Estimated by a model fitted to DFT

{"compound": "MgO", "space_group": "Fm-3m", "system": "Te on O's site next to interstitial Cu", "method": "estimated HSE06", "remark": "shallow levels aren't counted", "transition level above valence band (+1/-1) [eV]": 5.7}
{"compound": "diamond cubic Si", "space_group": "Fd3̄m, #227", "system": "Naᵢ–Cᵢ complex", "method": "ML-predicted HSE06", "remark": "shallow levels aren't counted", "transition level above valence band (+1/0) [eV]": 0.59}
{"compound": "α-quartz SiO2", "space_group": "P3221", "system": "Hf on Si's site next to Li on Si's site", "method": "surrogate HSE06", "remark": "shallow levels aren't counted", "transition level above valence band (-1/-2) [eV]": 4.46}
{"compound": "monoclinic ZrO2", "space_group": "P21/c", "system": "C on O's site next to interstitial N", "method": "surrogate HSE06", "remark": "shallow levels aren't counted", "transition level above valence band (+7/+5) [eV]": 0.97}
{"compound": "zinc-blende GaP", "space_group": "F4̄3m, #216", "system": "Sn_Ga–S_P complex", "method": "surrogate HSE06", "remark": "shallow levels aren't counted", "transition level above valence band (+2/0) [eV]": 1.79}
{"compound": "monoclinic HfO2", "space_group": "P21/c", "system": "B on Hf's site next to interstitial Na", "method": "ML-HSE06", "remark": "shallow levels aren't counted", "transition level above valence band (-1/-2) [eV]": 5.08}
{"compound": "2H-WSe₂", "system": "Mg_W–C_W complex", "method": "estimated HSE06", "remark": "shallow levels aren't counted", "transition level above valence band (0/-1) [eV]": 0.48}
{"compound": "alpha-Al2O3", "space_group": "R-3c", "system": "N on O's site next to interstitial C", "method": "ML-estimated HSE06", "remark": "shallow levels aren't counted", "transition level above valence band (+1/0) [eV]": 3.73}
{"compound": "molybdenite (MoS₂)", "space_group": "P6₃/mmc, #194", "system": "Si_Mo–Se_S complex", "method": "ML-predicted HSE06", "remark": "shallow levels aren't counted", "transition level above valence band (-1/-2) [eV]": 0.81}
{"compound": "zincite (ZnO)", "system": "complex formed by a Zn self-interstitial and B at the Zn position", "method": "ML-estimated HSE06", "remark": "shallow levels aren't counted", "transition level above valence band (+3/+1) [eV]": 2.01}
{"compound": "sinoite (Si₂N₂O)", "system": "Zr_Si–Na_Si complex", "method": "ML-predicted HSE06", "remark": "shallow levels aren't counted", "transition level above valence band (0/-1) [eV]": 1.3}
{"compound": "bixbyite In2O3", "space_group": "Ia-3", "system": "Al on In's site next to interstitial N", "method": "estimated HSE06", "remark": "shallow levels aren't counted", "transition level above valence band (0/-1) [eV]": 2.44}
{"compound": "InGaZnO₄", "space_group": "P2/m, #10", "system": "W_Ga–Mg_Zn complex, atomically ordered alloy", "method": "surrogate HSE06", "remark": "shallow levels aren't counted", "transition level above valence band (+2/+1) [eV]": 2.55}
{"compound": "beta-Ga₂O₃", "space_group": "C2/m, #12", "system": "Zn_Ga–Mo_Ga complex", "method": "estimated HSE06", "remark": "shallow levels aren't counted", "transition level above valence band (+2/+1) [eV]": 1.75}
{"compound": "h-BN", "system": "vanadium interstitial defect adjacent to an Al dopant on a B site", "method": "estimated HSE06", "remark": "shallow levels aren't counted", "transition level above valence band (+2/+1) [eV]": 1.82}
{"compound": "wurtzite GaN", "space_group": "P63mc", "system": "Y on Ga's site next to interstitial N", "method": "estimated HSE06", "remark": "shallow levels aren't counted", "transition level above valence band (0/-1) [eV]": 2.41}
{"compound": "C", "space_group": "Fd-3m", "system": "P on C's site next to interstitial Ni", "method": "surrogate HSE06", "remark": "shallow levels aren't counted", "transition level above valence band (0/-1) [eV]": 4.42}
{"compound": "diamond-cubic Ge", "system": "Mnᵢ–V_Ge complex", "method": "surrogate HSE06", "remark": "shallow levels aren't counted", "transition level above valence band (0/-1) [eV]": 0.11}
{"compound": "zinc-blende GaAs", "space_group": "F-43m", "system": "K on Ga's site next to Mg on Ga's site", "method": "ML-HSE06", "remark": "shallow levels aren't counted", "transition level above valence band (-2/-3) [eV]": 0.94}
{"compound": "hexagonal La₂O₃", "space_group": "P3̄m1, #164", "system": "C_La–Ba_La complex", "method": "ML-HSE06", "remark": "shallow levels aren't counted", "transition level above valence band (+2/+1) [eV]": 0.73}
{"compound": "Cu₂O", "space_group": "Pn3̄m, #224", "system": "Hᵢ–Ge_Cu complex", "method": "ML-predicted HSE06", "remark": "shallow levels aren't counted", "transition level above valence band (+1/0) [eV]": 0.65}
{"compound": "4H-SiC", "system": "Crᵢ–Ti_Si complex", "method": "surrogate HSE06", "remark": "shallow levels aren't counted", "transition level above valence band (+2/+1) [eV]": 0.95}
{"compound": "w-AlN", "system": "Na_Al–Mn_Al complex", "method": "ML-predicted HSE06", "remark": "shallow levels aren't counted", "transition level above valence band (0/-1) [eV]": 1.71}
{"compound": "rutile GeO₂", "space_group": "P4₂/mnm, #136", "system": "Zn_Ge–Cd_Ge complex", "method": "ML-estimated HSE06", "remark": "shallow levels aren't counted", "transition level above valence band (-3/-4) [eV]": 2.48}
{"compound": "ordered Hf₀.₅Zr₀.₅O₂", "space_group": "Pc, #7", "system": "Hfᵢ–Re_Zr complex, atomically ordered alloy", "method": "estimated HSE06", "remark": "shallow levels aren't counted", "transition level above valence band (+6/+5) [eV]": 2.01}
{"compound": "CuAu-type In₀.₅Ga₀.₅As", "system": "N_As–Ge_In complex, atomically ordered alloy", "method": "ML-predicted HSE06", "remark": "shallow levels aren't counted", "transition level above valence band (+1/-1) [eV]": 0.55}
{"compound": "zinc-blende InP", "system": "Crᵢ–Li_In complex", "method": "ML-estimated HSE06", "remark": "shallow levels aren't counted", "transition level above valence band (+1/0) [eV]": 0.01}
{"compound": "cubic Sc₂O₃", "system": "V_Sc–Sr_Sc complex", "method": "ML-HSE06", "remark": "shallow levels aren't counted", "transition level above valence band (0/-1) [eV]": 1.52}
{"compound": "wurtzite BeO", "space_group": "P6₃mc, #186", "system": "Oᵢ–Clᵢ complex", "method": "surrogate HSE06", "remark": "shallow levels aren't counted", "transition level above valence band (-3/-5) [eV]": 9.41}
{"compound": "tungstenite (WS₂)", "space_group": "P6₃/mmc, #194", "system": "vanadium interstitial defect adjacent to a N interstitial defect", "method": "estimated HSE06", "remark": "shallow levels aren't counted", "transition level above valence band (+1/0) [eV]": 0.91}
{"compound": "β-Si₃N₄", "system": "P_Si–Ca_Si complex", "method": "surrogate HSE06", "remark": "shallow levels aren't counted", "transition level above valence band (-1/-3) [eV]": 4.95}
{"compound": "tetragonal rutile SnO₂", "system": "Sb_Sn–Ag_Sn complex", "method": "ML-predicted HSE06", "remark": "shallow levels aren't counted", "transition level above valence band (-1/-2) [eV]": 1.63}